Formula, Space group, Functional, Smallest eigenvalue of the unscreened plasma frequency tensor [eV]
Sr2Pt3CuSb4, Cmm2, ML-r²SCAN, 3.0
W3Fe2Pt3, R3m, ML-r²SCAN, 2.4